TiTaGaC (space group P6_3mc) / ML-r2SCAN meta-GGA / intrinsic resistivity at 300 K 20.0 μΩ cm
MgPdPt (space group I4/m) / ML-PBEsol + SOC / intrinsic resistivity at 300 K 12.5 μΩ cm
Ca4MgNi (space group F-43m) / ML-r2SCAN meta-GGA / intrinsic resistivity at 300 K 42.6 μΩ cm
Li4AlRhO6 (space group C2) / ML-r2SCAN meta-GGA / intrinsic resistivity at 300 K 102 μΩ cm
Sn3Se4 (space group Fm-3m) / ML-r2SCAN meta-GGA / intrinsic resistivity at 300 K 90 μΩ cm
La3Pt4Ga2 (space group C2/m) / ML-r2SCAN meta-GGA / intrinsic resistivity at 300 K 82 μΩ cm
ZrSn (space group Cmcm) / ML-r2SCAN meta-GGA / intrinsic resistivity at 300 K 39.4 μΩ cm
SrLaPtRh3 (space group Pmc2_1) / ML-r2SCAN meta-GGA / intrinsic resistivity at 300 K 44.7 μΩ cm
Ga2ErAu2 (space group P4_2/mnm) / ML-r2SCAN meta-GGA / intrinsic resistivity at 300 K 32.5 μΩ cm
NiPdSi2 (space group P2_1/m) / ML-r2SCAN meta-GGA / intrinsic resistivity at 300 K 15.4 μΩ cm
La3PbO (space group Pm-3m) / ML-DFT (PBEsol) / intrinsic resistivity at 300 K 35.1 μΩ cm
Ho4P3Te (space group Pm-3m) / ML-r2SCAN meta-GGA / intrinsic resistivity at 300 K 18.9 μΩ cm
LiNpCo4B6 (space group I4/mmm) / ML-r2SCAN meta-GGA / intrinsic resistivity at 300 K 36.3 μΩ cm
LaZn4Ge12 (space group Im-3) / ML-r2SCAN meta-GGA / intrinsic resistivity at 300 K 82 μΩ cm
CaAg (space group Pm-3m) / ML-r2SCAN meta-GGA / intrinsic resistivity at 300 K 8.7 μΩ cm
PdCu6Au (space group P-6m2) / ML-PBEsol + SOC / intrinsic resistivity at 300 K 3.51 μΩ cm
Ti4P3 (space group I-43d) / ML-r2SCAN meta-GGA / intrinsic resistivity at 300 K 70 μΩ cm
TaMn3 (space group I4/mmm) / ML-r2SCAN meta-GGA / intrinsic resistivity at 300 K 44.9 μΩ cm
Hf3HgC (space group Cmcm) / ML-r2SCAN meta-GGA / intrinsic resistivity at 300 K 37.9 μΩ cm
Hf3SbSe2 (space group P-62m) / ML-r2SCAN meta-GGA / intrinsic resistivity at 300 K 51 μΩ cm
DyFeSi2Ru2 (space group Pm-3m) / ML-DFT (PBEsol) / intrinsic resistivity at 300 K 32.6 μΩ cm
Mn2AlGe2 (space group P6_3/mmc) / ML-r2SCAN meta-GGA / intrinsic resistivity at 300 K 39.1 μΩ cm
Zr2MoFeB5 (space group P-62m) / ML-r2SCAN meta-GGA / intrinsic resistivity at 300 K 36.9 μΩ cm
Zr3GaCu6Sn2 (space group P-4m2) / ML-r2SCAN meta-GGA / intrinsic resistivity at 300 K 31.7 μΩ cm